Calculated results with some random noise added

- beryllium oxide (BeO) in P63mc, vacancy-assisted diffusion of substitutional scandium on beryllium sites, wurtzite, q = -1: approximate hybrid DFT (HSE06) migration barrier (within the (0 0 1) plane) 2.09 eV
- La2O3 in P-3m1, Ge migration by the vacancy mechanism, hexagonal, on La's site, paired with a vacancy of La, charge -2: approximate hybrid DFT (HSE06) (remark: The lowest form's or the saddle's largest moves, in the smaller cell and then in HSE06, add up to over 0.8 Å, so HSE06's value is less sure) migration barrier (within the (0 0 1) plane) 1.89 eV
- hafnium silicate (HfSiO4) in I41/amd, indium diffusing interstitially, zircon-type, q = +1: approximate DFT (r2SCAN) migration barrier (along [0 0 1]) 0.11 eV
- germania (GeO2) in P3121, tantalum diffusing interstitially, α-quartz, q = +2, unpaired electrons: 1: approximate hybrid DFT (HSE06) (remark: In r2SCAN a form with the displaced host atom further from the guest, or the host further rearranged, lies up to 0.3 eV below the lowest compact form) migration barrier (along [0 0 1]) 0.73 eV
- TaN in P-6m2, Ru migration by the vacancy mechanism, WC-type, on Ta's site, paired with a vacancy of Ta: approximate DFT (r2SCAN) (remark: 2 of the search's elastic bands or relaxations gave no result, which could hide a lower path) migration barrier (within the (0 0 1) plane) 3.28 eV
- molybdenum (Mo), vacancy-assisted diffusion of substitutional vanadium on molybdenum sites: approximate DFT (r2SCAN) migration barrier (in all three dimensions) 1.43 eV
- magnesium oxide (MgO), silver diffusing interstitially, q = +1: approximate hybrid DFT (HSE06) migration barrier (in all three dimensions) 0.29 eV
- lithium tantalate (LiTaO3) in R3c, vanadium diffusing interstitially, rhombohedral, q = +2, unpaired electrons: 3: approximate DFT (r2SCAN) migration barrier (in all three dimensions) 2.25 eV